Surrogate-model predictions

Compound  Functional  Remark  Result
Al3Sc(111) on LaAlO3(10−10) (rhombohedral perovskite structure)  surrogate r2SCAN+rVV10  this method failed a lab check: a work of adhesion's change between two substrates  separation work 1.3 J/m2
cubic CoSi2(110)/cubic TaIr3(111) stack  surrogate r2SCAN+rVV10  -  ideal work of separation (W_sep) 4.6 J/m2
cubic LaPt2(111)/tetragonal CoPt(001) stack  surrogate r2SCAN+rVV10  -  ideal work of separation (W_sep) 3.6 J/m2
tetragonal ZrO2(100)/tetragonal Ba4Sb2O(001) stack  surrogate r2SCAN+rVV10  -  ideal work of separation (W_sep) 1.2 J/m2
rock-salt ThSe(100)/monoclinic TiO(201) stack  surrogate r2SCAN+rVV10  -  ideal work of separation (W_sep) 1.8 J/m2
La(111) in contact with TiO2(001) (brookite type)  surrogate r2SCAN+rVV10  this method failed a lab check: a work of adhesion's change between two substrates  separation work 2.1 J/m2
tetragonal MoO2(100)/half-Heusler ThNiSn(110) stack  surrogate r2SCAN+rVV10  this method failed a lab check: work of separation  ideal work of separation (W_sep) 1.8 J/m2
cubic BeS(110)/tetragonal KrF2(112) stack  surrogate r2SCAN+rVV10  -  ideal work of separation (W_sep) 1.1 J/m2
orthorhombic Cu2GeTe3(101)/fcc Co(100) stack  surrogate r2SCAN+rVV10  -  ideal work of separation (W_sep) 2.2 J/m2
cubic RbGeI3(100)/cubic TiPtGe(100) stack  surrogate r2SCAN+rVV10  -  ideal work of separation (W_sep) 1.2 J/m2
Pm-3m NbO(100) on P-6m2 WN(0001)  surrogate r2SCAN+rVV10  -  ideal work of separation (W_sep) 5.3 J/m2
rhombohedral BaSiF6(11-20)/hexagonal PbI2(0001) stack  surrogate r2SCAN+rVV10  -  ideal work of separation (W_sep) 0.2 J/m2
hexagonal La(0001)/hexagonal Mo2GaC(0001) stack  surrogate r2SCAN+rVV10  -  ideal work of separation (W_sep) 3.5 J/m2
tetragonal TaP(001)/tetragonal TaAs(001) stack  surrogate r2SCAN+rVV10  -  ideal work of separation (W_sep) 6.5 J/m2
hexagonal Zr(10-11)/tetragonal Sn(100) stack  surrogate r2SCAN+rVV10  -  ideal work of separation (W_sep) 3.1 J/m2
tetragonal FePt(101)/tetragonal WSi2(110) stack  surrogate r2SCAN+rVV10  -  ideal work of separation (W_sep) 4 J/m2
Pm-3m Ti3AlC(111) on Pm-3m FeNi3(111)  surrogate r2SCAN+rVV10  -  ideal work of separation (W_sep) 4.8 J/m2
β′-NbRu(111)/tetragonal SrHBr(001) stack  surrogate r2SCAN+rVV10  this method failed a lab check: work of separation  ideal work of separation (W_sep) 0.8 J/m2
hexagonal ScTe(10-10)/rhombohedral Ti5Al2C3(0001) stack  surrogate r2SCAN+rVV10  -  ideal work of separation (W_sep) 1.7 J/m2
I-42d CdGeAs2(110) on Fddd Ag2SO4(011)  surrogate r2SCAN+rVV10  -  ideal work of separation (W_sep) 0.9 J/m2
P-3m1 MgBe2N2(10-11) on I4/mcm KInTe2(110)  surrogate r2SCAN+rVV10  -  ideal work of separation (W_sep) 0.4 J/m2
orthorhombic HfSi2(001)/orthorhombic ScAlO3(001) stack  surrogate r2SCAN+rVV10  this method failed a lab check: work of separation  ideal work of separation (W_sep) 1.3 J/m2
P63/mmc Ti2AlC(0001) on F-43m ZnTe(100)  surrogate r2SCAN+rVV10  this method failed a lab check: work of separation  ideal work of separation (W_sep) 2.5 J/m2
R-3m Y2C(0001) on R3m GeTe(11-20)  surrogate r2SCAN+rVV10  this method failed a lab check: work of separation  ideal work of separation (W_sep) 2.1 J/m2